Compound & Method & Remark & per-atom formation energy [eV atom⁻¹] \\
\hline
amorphous Si₀.₅₂Sc₀.₃₁Y₀.₁₇OxNy (N/(N+O) = 0.34) & ML-DFT (r2SCAN) & a learned potential made the glass & -2.62 \\
amorphous As₁₄Ge₂₉Se₅₀Te₇ & ML-r²SCAN+D3 & a learned potential made the glass & -0.10 \\
amorphous Ta₀.₄Si₀.₃₇Y₀.₂₃O₂.₀₈₅ & ML-DFT (r2SCAN) & a learned potential made the glass & -3.13 \\
amorphous Al₀.₈Si₀.₁₆Y₀.₀₄O₁.₅₈ & ML-DFT (r2SCAN) & a learned potential made the glass & -3.12 \\
amorphous S63Al37 oxynitride with 40% N & ML-DFT (r2SCAN) & a learned potential made the glass & -1.79 \\
amorphous Si₀.₇₂Sr₀.₁₈Ta₀.₁O₁.₈₇ & ML-DFT (r2SCAN) & a learned potential made the glass & -3.00 \\
amorphous As₂₆Ga₁₁Ge₉S₂₂Si₃₂ & ML-r²SCAN+D3 & a learned potential made the glass & -0.25 \\
amorphous Si65Ta23La12 oxynitride with 20% N & ML-DFT (r2SCAN) & a learned potential made the glass & -2.58 \\
amorphous Sb44Y31Sc25 oxynitride with 23% N & ML-DFT (r2SCAN) & a learned potential made the glass & -2.30 \\
amorphous Si₀.₅₁Ta₀.₂₅Ti₀.₂₄OxNy (N/(N+O) = 0.16) & ML-DFT (r2SCAN) & a learned potential made the glass & -2.60 \\
amorphous As₄S₅₅Se₂₈Si₁₃ & ML-r²SCAN+D3 & a learned potential made the glass & -0.17 \\
amorphous Te30Se70 & ML-r²SCAN+D3 & a learned potential made the glass & 0.08 \\
amorphous Mg64Y25Ta11 oxide & ML-DFT (r2SCAN) & a learned potential made the glass & -3.05 \\
amorphous Mg₀.₅₈La₀.₄₂O₁.₂₁ & ML-DFT (r2SCAN) & a learned potential made the glass & -3.05 \\
amorphous As₁₆Sb₂₂Te₆₂ & ML-r²SCAN+D3 & a learned potential made the glass & 0.05 \\
amorphous Ge₀.₅₄Y₀.₃₃Ta₀.₁₃OxNy (N/(N+O) = 0.29) & ML-DFT (r2SCAN) & a learned potential made the glass & -2.23 \\
amorphous Sr₀.₆₄Si₀.₂₇La₀.₀₉O₁.₃₁₅ & ML-DFT (r2SCAN) & a learned potential made the glass & -3.18 \\
amorphous Si₀.₅₆La₀.₄₄OxNy (N/(N+O) = 0.27) & ML-DFT (r2SCAN) & a learned potential made the glass & -2.77 \\
amorphous La₀.₄₇Si₀.₂₈Al₀.₂₅O₁.₆₄ & ML-DFT (r2SCAN) & a learned potential made the glass & -3.40 \\
amorphous S₈₀Sb₉Se₁₁ & ML-r²SCAN+D3 & a learned potential made the glass & 0.03 \\
amorphous Si₀.₇₆Sc₀.₂₄OxNy (N/(N+O) = 0.14) & ML-DFT (r2SCAN) & a learned potential made the glass & -2.77 \\
amorphous Ge31Si9Se46Te14 & ML-r²SCAN+D3 & a learned potential made the glass & -0.16 \\
amorphous Se₃₁Si₁₃Te₅₆ & ML-r²SCAN+D3 & a learned potential made the glass & -0.03 \\
amorphous Al₀.₄₇Si₀.₃₆Sr₀.₁₇OxNy (N/(N+O) = 0.08) & ML-DFT (r2SCAN) & a learned potential made the glass & -2.95 \\
amorphous Si₀.₅₇Mg₀.₃₁Ta₀.₁₂O₁.₇₅ & ML-DFT (r2SCAN) & a learned potential made the glass & -2.92 \\
amorphous Si62Al25Sc13 oxide & ML-DFT (r2SCAN) & a learned potential made the glass & -3.04 \\
amorphous Sn₀.₄₉La₀.₄₄Sc₀.₀₇O₁.₇₄₅ & ML-DFT (r2SCAN) & a learned potential made the glass & -2.70 \\
amorphous As55Ta22Y23 oxide & ML-DFT (r2SCAN) & a learned potential made the glass & -2.56 \\
amorphous S₃₀Sb₂₈Si₄₂ & ML-r²SCAN+D3 & a learned potential made the glass & -0.16 \\
amorphous La₀.₃₈Si₀.₃₂Ta₀.₃OxNy (N/(N+O) = 0.39) & ML-DFT (r2SCAN) & a learned potential made the glass & -2.47 \\
amorphous Si₀.₆₉Al₀.₂₁Y₀.₀₅La₀.₀₅OxNy (N/(N+O) = 0.06) & ML-DFT (r2SCAN) & a learned potential made the glass & -2.90 \\
amorphous Si₀.₇₃Ta₀.₁₄Al₀.₁₃OxNy (N/(N+O) = 0.17) & ML-DFT (r2SCAN) & a learned potential made the glass & -2.55 \\